| crystal | symmetry | case | method | remark | formation energy for E_F in the middle of the band gap [eV] |
|---|---|---|---|---|---|
| P₂O₃(SeO₃)₂ | No. 14 | N-for-O substitution, at the defect's most favorable μ limit | ML-r2SCAN+rVV10 with HSE06 band edges | further charges may be stable | 2.99 |